Task: estimate the ML-r2SCAN with HSE06 band edges result for a La-on-Y antisite defect (La_{Y}) in LaY3O6 (C2) (optimal growth conditions for forming the defect) (remark: further charges may be stable).
Answer: formation energy for E_F in the middle of the band gap 0.06 eV

Q: What does ML-r2SCAN+rVV10 with HSE06 band edges give for a Mg-on-Pb antisite defect (Mg_{Pb}) in Pb3MgSe4 (R-3m) (optimal growth conditions for forming the defect) (remark: further charges may be stable)?
A: The formation energy for E_F in the middle of the band gap is 0.12 eV.

Task: estimate the ML-r2SCAN with HSE06 band edges result for B on C's site in C16H10FNOS (P-1) (in the growth that favours it most) (remark: further charges may be stable).
Answer: formation energy for E_F in the middle of the band gap 2.60 eV

Q: What does ML-r2SCAN with HSE06 band edges give for an Al dopant on a Zn site (Al_{Zn}) in ordered Cd0.5Zn0.5S (Pmc21) (optimal growth conditions for forming the defect) (remark: further charges may be stable)?
A: The formation energy for E_F in the middle of the band gap is -0.57 eV.

Q: What does ML-r2SCAN+rVV10 with HSE06 band edges give for the Se vacancy (V_{Se}) in ordered BeTe0.8Se0.2 (P3m1) (optimal growth conditions for forming the defect) (remark: further charges may be stable)?
A: The formation energy for E_F in the middle of the band gap is 3.07 eV.

Q: What does ML-r2SCAN with HSE06 band edges give for a Pt-on-La antisite defect (Pt_{La}) in SrLa2PtO5 (P4/mbm) (optimal growth conditions for forming the defect) (remark: further charges may be stable)?
A: The formation energy for E_F in the middle of the band gap is 1.53 eV.

Q: What does an ML model of the study of a defect (r2SCAN, against HSE06's band edges) give for a H interstitial defect (H_{i}) in CdS (F-43m) (remark: further charges may be stable)?
A: The defect formation energy at mid-gap under the most favorable growth conditions is 1.17 eV.

Q: What does ML-r2SCAN with HSE06 band edges give for a Rh dopant on a P site (Rh_{P}) in Ag3Sn2Ge3P6 (I-43m) (optimal growth conditions for forming the defect) (remark: further charges may be stable)?
A: The formation energy for E_F in the middle of the band gap is 1.76 eV.

Q: What does ML-r2SCAN with HSE06 band edges give for a H interstitial defect (H_{i}) in CaSn2S3 (P21/m) (optimal growth conditions for forming the defect) (remark: further charges may be stable)?
A: The formation energy for E_F in the middle of the band gap is 1.52 eV.

Q: What does ML-r2SCAN with HSE06 band edges give for Ga on Si's site in BaY4Si5O17 (P21/m) (in the growth that favours it most) (remark: further charges may be stable)?
A: The formation energy for E_F in the middle of the band gap is 0.15 eV.

Task: estimate the ML-r2SCAN with HSE06 band edges result for a Ga-on-In antisite defect (Ga_{In}) in ordered Ga0.25In0.75P (P-43m) (optimal growth conditions for forming the defect) (remark: further charges may be stable).
Answer: formation energy for E_F in the middle of the band gap -0.01 eV

Task: estimate the ML-r2SCAN with HSE06 band edges result for a Pr dopant on a La site (Pr_{La}) in LaYO3 (Pnma) (optimal growth conditions for forming the defect) (remark: further charges may be stable).
Answer: formation energy for E_F in the middle of the band gap 0.09 eV

Q: What does ML-r2SCAN with HSE06 band edges give for a Hf dopant on a Te site (Hf_{Te}) in Tl2Ga4Te9 (P4/m) (optimal growth conditions for forming the defect) (remark: further charges may be stable)?
A: The formation energy for E_F in the middle of the band gap is 3.04 eV.

Q: What does an ML model of the study of a defect (r2SCAN+rVV10, against HSE06's band edges) give for a P dopant on a Te site (P_{Te}) in ordered SrLuAgTe1.5Se1.5 (P2) (remark: further charges may be stable)?
A: The defect formation energy at mid-gap under the most favorable growth conditions is 1.00 eV.

Task: estimate the ML-r2SCAN with HSE06 band edges result for a Sm dopant on a Hf site (Sm_{Hf}) in HfMo2O8 (C2/c) (optimal growth conditions for forming the defect) (remark: further charges may be stable).
Answer: formation energy for E_F in the middle of the band gap 1.70 eV

Q: What does ML-r2SCAN with HSE06 band edges give for Rh on Hf's site in RbHfF5 (Cmce) (in the growth that favours it most) (remark: further charges may be stable)?
A: The formation energy for E_F in the middle of the band gap is 0.56 eV.

Task: estimate the ML model of the study of a defect (r2SCAN, against HSE06's band edges) result for a La dopant on a Sr site (La_{Sr}) in SrNb2O4 (Pbcm) (remark: further charges may be stable).
Answer: defect formation energy at mid-gap under the most favorable growth conditions 0.74 eV

Task: estimate the ML-r2SCAN with HSE06 band edges result for a Cl dopant on an O site (Cl_{O}) in Bi2O3 (P21/c) (optimal growth conditions for forming the defect) (remark: further charges may be stable).
Answer: formation energy for E_F in the middle of the band gap 1.41 eV

Task: estimate the ML-r2SCAN with HSE06 band edges result for an Al dopant on a Ti site (Al_{Ti}) in ordered PbZr0.75Ti0.25O3 (P1) (optimal growth conditions for forming the defect) (remark: further charges may be stable).
Answer: formation energy for E_F in the middle of the band gap -0.02 eV

Q: What does ML-r2SCAN with HSE06 band edges give for a Ni dopant on an O site (Ni_{O}) in NbO(AsO4) (P4/n) (optimal growth conditions for forming the defect) (remark: further charges may be stable)?
A: The formation energy for E_F in the middle of the band gap is 2.11 eV.

Q: What does ML-r2SCAN with HSE06 band edges give for Li on Zn's site in CaZn2As2 (P-3m1) (in the growth that favours it most) (remark: further charges may be stable)?
A: The formation energy for E_F in the middle of the band gap is -0.60 eV.

Task: estimate the ML model of the study of a defect (r2SCAN+rVV10, against HSE06's band edges) result for a H interstitial defect (H_{i}) in Zn2In2Te5 (C2) (remark: further charges may be stable).
Answer: defect formation energy at mid-gap under the most favorable growth conditions 1.71 eV

Task: estimate the ML-r2SCAN with HSE06 band edges result for a N dopant on a Se site (N_{Se}) in SrCuScSe3 (P21/m) (optimal growth conditions for forming the defect) (remark: further charges may be stable).
Answer: formation energy for E_F in the middle of the band gap 2.04 eV

Q: What does an ML model of the study of a defect (r2SCAN, against HSE06's band edges) give for interstitial Bi in BeSiAs2 (Pmc21) (remark: further charges may be stable)?
A: The defect formation energy at mid-gap under the most favorable growth conditions is 4.64 eV.